A fitted model's guesses for materials that may not exist (not first-principles results).

AgScW2O8 (P-1) | ML-r2SCAN | hole mass 3.09 m_e